Values estimated by a neural network for real and hypothetical materials.

According to ML-r2SCAN+rVV10 with HSE06 band edges, Pca21 ZrO2(100) on Fm-3m Li2Se(110) has a VBO (ZrO2 relative to Li2Se) of -2.4 eV.

According to ML-r2SCAN+rVV10 with HSE06 band edges, CaO2(001)/cubic PbTiO3(100) has a VBO (CaO2 relative to PbTiO3) of -0.4 eV.

At the ML-r2SCAN+rVV10 with HSE06 band edges level, P-4m2 InGaSb2(100) [zincblende (110)] on Fm-3m SrTe(100) shows a VBO (InGaSb2 relative to SrTe) of 0.9 eV.

At the ML-r2SCAN+rVV10 with HSE06 band edges level, CuCrO2(1-102)/SrSe(100) shows a VBO (CuCrO2 relative to SrSe) of -0.3 eV.

At the ML-r2SCAN+rVV10 with HSE06 band edges level, P-1 In4Sn3O12(01-1) on P-31m BaSb2O6(11-20) shows a VBO (In4Sn3O12 relative to BaSb2O6) of 0.5 eV.

According to ML-r2SCAN+rVV10 with HSE06 band edges, BAs(110)/BaSnO3(110) has a VBO (BAs relative to BaSnO3) of 2.8 eV.

At the ML-r2SCAN+rVV10 with HSE06 band edges level, Fd-3m MgAl2O4(100) on Pnma MoO3(100) shows a VBO (MgAl2O4 relative to MoO3) of 0.6 eV.

According to ML-r2SCAN+rVV10 with HSE06 band edges, Fm-3m RbCl(110) on P212121 GeF2(101) has a VBO (RbCl relative to GeF2) of -0.4 eV.

At the ML-r2SCAN+rVV10 with HSE06 band edges level, Se(10-10)/In2O3(100) shows a VBO (Se relative to In2O3) of 2.0 eV.

According to ML-r2SCAN+rVV10 with HSE06 band edges, KCl(100)/TiCoSb(100) has a VBO (KCl relative to TiCoSb) of -4.7 eV.

According to ML-r2SCAN+rVV10 with HSE06 band edges, Mg2Ge(110)/KBr(100) has a VBO (Mg2Ge relative to KBr) of 4.5 eV.

At the ML-r2SCAN+rVV10 with HSE06 band edges level, KZnF3(100)/ZnSe(110) shows a VBO (KZnF3 relative to ZnSe) of -2.6 eV.

According to ML-r2SCAN+rVV10 with HSE06 band edges, monoclinic Al2O3(100)/SrS(100) has a VBO (Al2O3 relative to SrS) of -2.4 eV.

According to ML-r2SCAN+rVV10 with HSE06 band edges, Cs2PtC2(10-10)/BaSiO3(001) has a VBO (Cs2PtC2 relative to BaSiO3) of 3.8 eV.

According to ML-r2SCAN+rVV10 with HSE06 band edges, KNdS2(10-14)/RuAl2(101) (remark: 4f levels left out) has a VBO (KNdS2 relative to RuAl2) of -2.6 eV.

According to ML-r2SCAN+rVV10 with HSE06 band edges, cubic GeTe(111)/InP(111)B has a VBO (GeTe relative to InP) of 0.7 eV.

At the ML-r2SCAN+rVV10 with HSE06 band edges level, R-3m CdCN2(01-12) on P42/nmc HfO2(001) shows a VBO (CdCN2 relative to HfO2) of 2.1 eV.

According to ML-r2SCAN+rVV10 with HSE06 band edges, ZnSnP2(110)/PtS(101) has a VBO (ZnSnP2 relative to PtS) of 0.1 eV.

At the ML-r2SCAN+rVV10 with HSE06 band edges level, PrOCl(001)/Cu2CdGeSe4(100) (I-4) (remark: 4f levels left out) shows a VBO (PrOCl relative to Cu2CdGeSe4) of -2.0 eV.

At the ML-r2SCAN+rVV10 with HSE06 band edges level, Ca2Sn(100)/MgO(100) shows a VBO (Ca2Sn relative to MgO) of 4.7 eV.

According to ML-r2SCAN+rVV10 with HSE06 band edges, KLuS2(10-14)/Si(111) has a VBO (KLuS2 relative to Si) of -2.0 eV.

At the ML-r2SCAN+rVV10 with HSE06 band edges level, BiOBr(001)/cubic GaN(110) shows a VBO (BiOBr relative to GaN) of -1.7 eV.

At the ML-r2SCAN+rVV10 with HSE06 band edges level, Ba2ZnN2(110)/cubic CdS(110) shows a VBO (Ba2ZnN2 relative to CdS) of 1.0 eV.

According to ML-r2SCAN+rVV10 with HSE06 band edges, Cu2CdSiSe4(010)/PbZrO3(001) has a VBO (Cu2CdSiSe4 relative to PbZrO3) of 1.0 eV.